A fitted model's guesses for possibly hypothetical materials

Y4CrWC6 (space group P4mm) was studied in ML-r2SCAN, where its compression modulus equals 151 GPa. Ag3In8Si (space group Cm) was studied in ML-r2SCAN, where its compression modulus equals 54 GPa. La4PTe3 (space group Cmmm, No. 65) was studied in ML-r2SCAN, where its compression modulus equals 60 GPa. Na4BiPu3S8 (space group R-3m, No. 166) was studied in ML-r2SCAN, where its compression modulus equals 45.6 GPa.